Machine-learning estimates, not calculations

hexagonal BN, substitutional Se on the N site paired with substitutional C on the B site by surrogate HSE06 hybrid DFT -> pairing energy for neutral pair from neutral constituents (isolated defects minus complex) 2.24 eV
beta-SiC, N at an interstitial site paired with substitutional H on the C site by ML-HSE06 hybrid DFT -> pairing energy for (H_{C}-N_{i})^{0} formed from H_{C}^{0} + N_{i}^{0} (isolated defects minus complex) 3.17 eV
α-GaN, substitutional W on the Ga site paired with substitutional Li on the Ga site by surrogate HSE06 hybrid DFT -> pairing energy for (Li_{Ga}-W_{Ga})^{-} formed from Li_{Ga}^{2-} + W_{Ga}^{+} (isolated defects minus complex) 1.23 eV
cubic In2O3, Cu at an interstitial site paired with substitutional Sn on the In site by ML-estimated HSE06 hybrid DFT -> pairing energy for Fermi level at the host's own trapped hole's level (isolated defects minus complex) -0.91 eV
rhombohedral perovskite LaAlO3, substitutional Sr on the La site paired with substitutional Ge on the La site by ML-predicted HSE06 hybrid DFT -> pairing energy for (Ge_{La}-Sr_{La})^{+} formed from Ge_{La}^{+} + Sr_{La}^{0} (isolated defects minus complex) 0.37 eV
3C-GaP, substitutional Y on the Ga site paired with substitutional W on the Ga site by surrogate HSE06 hybrid DFT -> pairing energy for (W_{Ga}-Y_{Ga})^{+} formed from W_{Ga}^{+} + Y_{Ga}^{0} (isolated defects minus complex) 0.16 eV
cubic CeO2, substitutional Si on the Ce site paired with substitutional Ga on the Ce site by ML-HSE06 hybrid DFT -> pairing energy for neutral pair from neutral constituents (isolated defects minus complex) 0.69 eV
ordered Hf0.5Zr0.5O2 (Pc, #7), Zr vacancy paired with substitutional S on the O site, an ordered alloy by ML-predicted HSE06 hybrid DFT -> pairing energy for (S_{O}-V_{Zr})^{4-} formed from S_{O}^{0} + V_{Zr}^{4-} (isolated defects minus complex) 1.48 eV
α-quartz GeO2 (P3121, #152), substitutional Ti on the Ge site paired with substitutional N on the O site by ML-estimated HSE06 hybrid DFT -> pairing energy for E_F at the CBM (isolated defects minus complex) -0.15 eV
cubic Sc2O3 (Ia-3), B on Sc's site next to C on O's site by estimated HSE06 hybrid DFT -> pairing energy for neutral pair from neutral constituents (isolated defects minus complex) 1.97 eV
zinc-blende AlAs (F-43m, #216), substitutional Ge on the Al site paired with substitutional C on the Al site by ML-predicted HSE06 hybrid DFT -> pairing energy for E_F at midgap (isolated defects minus complex) -0.27 eV
low quartz (SiO2), F at an interstitial site paired with substitutional As on the O site by ML-predicted HSE06 hybrid DFT -> pairing energy for (As_{O}-F_{i})^{2+} formed from As_{O}^{+} + F_{i}^{+} (isolated defects minus complex) 4.08 eV
diamond (C), Cr at an interstitial site paired with a substitutional P atom by estimated HSE06 hybrid DFT -> pairing energy for (P_{C}-Cr_{i})^{+} formed from P_{C}^{+} + Cr_{i}^{0} (isolated defects minus complex) 1.01 eV
w-AlN, vanadium at an interstitial site paired with substitutional Se on the N site by ML-estimated HSE06 hybrid DFT -> pairing energy for (Se_{N}-vanadium_{i})^{3+} formed from Se_{N}^{+} + vanadium_{i}^{2+} (isolated defects minus complex) -0.98 eV
θ-Al2O3 (C2/m), Cd on Al's site next to a vacancy of Al by ML-HSE06 hybrid DFT -> pairing energy for E_F at midgap (isolated defects minus complex) -1.18 eV
MgO (Fm-3m, #225), substitutional S on the O site paired with an O-on-Mg antisite by ML-predicted HSE06 hybrid DFT -> pairing energy for (O_{Mg}-S_{O})^{2+} formed from O_{Mg}^{2+} + S_{O}^{0} (isolated defects minus complex) 2.26 eV
monoclinic ZrO2 (P21/c), C on O's site next to Na on Zr's site by ML-predicted HSE06 hybrid DFT -> pairing energy for neutral pair from neutral constituents (isolated defects minus complex) 8.28 eV
monoclinic HfO2 (P21/c), As on O's site next to interstitial Na by estimated HSE06 hybrid DFT -> pairing energy for (As_{O}-Na_{i})^{2-} formed from As_{O}^{-} + Na_{i}^{-} (isolated defects minus complex) 0.42 eV
tetragonal rutile SnO2, substitutional Si on the Sn site paired with substitutional Si on the Sn site by surrogate HSE06 hybrid DFT -> pairing energy for neutral pair from neutral constituents (isolated defects minus complex) 0.27 eV
diamond cubic Si, vanadium at an interstitial site paired with a substitutional As atom by ML-predicted HSE06 hybrid DFT -> pairing energy for E_F at the VBM (isolated defects minus complex) -0.7 eV
wurtzite ZnO (P63mc), F on O's site next to interstitial N by ML-estimated HSE06 hybrid DFT -> pairing energy for (F_{O}-N_{i})^{0} formed from F_{O}^{+} + N_{i}^{-} (isolated defects minus complex) 1.16 eV
InGaZnO4 (P2/m, #10), Li at an interstitial site paired with substitutional Sn on the Zn site, an ordered alloy by ML-predicted HSE06 hybrid DFT -> pairing energy for neutral pair from neutral constituents (isolated defects minus complex) -0.15 eV
hexagonal La2O3 (P-3m1), Ag on La's site next to a vacancy of La by surrogate HSE06 hybrid DFT -> pairing energy for E_F at midgap (isolated defects minus complex) -0.49 eV
zinc-blende InP, H at an interstitial site paired with substitutional Mo on the In site by ML-HSE06 hybrid DFT -> pairing energy for (Mo_{In}-H_{i})^{+} formed from Mo_{In}^{0} + H_{i}^{+} (isolated defects minus complex) 0.69 eV
molybdenite (MoS2) (P63/mmc, #194), Mn at an interstitial site paired with substitutional Ti on the Mo site by estimated HSE06 hybrid DFT -> pairing energy for E_F at the VBM (isolated defects minus complex) 1.34 eV
2H-WSe2 (P63/mmc, #194), substitutional Mo on the W site paired with substitutional Mg on the W site by ML-estimated HSE06 hybrid DFT -> pairing energy for neutral pair from neutral constituents (isolated defects minus complex) 0.07 eV
wurtzite BeO, K at an interstitial site paired with substitutional P on the O site by estimated HSE06 hybrid DFT -> pairing energy for E_F at the CBM (isolated defects minus complex) 0.36 eV
tetragonal SrTiO3 (I4/mcm, #140), substitutional Na on the Sr site paired with substitutional Fe on the Ti site by ML-estimated HSE06 hybrid DFT -> pairing energy for (Fe_{Ti}-Na_{Sr})^{2+} formed from Fe_{Ti}^{+} + Na_{Sr}^{-} + 2 h⁺ (isolated defects minus complex) 0.27 eV
Si2N2O (Cmc21, #36), substitutional Zn on the Si site paired with substitutional S on the O site by ML-estimated HSE06 hybrid DFT -> pairing energy for E_F at the VBM (isolated defects minus complex) 4.61 eV
zinc-blende GaAs, Na at an interstitial site paired with substitutional Sn on the Ga site by ML-estimated HSE06 hybrid DFT -> pairing energy for neutral pair from neutral constituents (isolated defects minus complex) -0.03 eV
beta-Ga2O3 (C2/m), Ti on Ga's site next to interstitial N by ML-predicted HSE06 hybrid DFT -> pairing energy for (Ti_{Ga}-N_{i})^{3+} formed from Ti_{Ga}^{+} + N_{i}^{2+} (isolated defects minus complex) -1 eV
zinc-blende ZnS, N at an interstitial site paired with substitutional Na on the Zn site by ML-estimated HSE06 hybrid DFT -> pairing energy for (Na_{Zn}-N_{i})^{0} formed from Na_{Zn}^{-} + N_{i}^{+} (isolated defects minus complex) 0.99 eV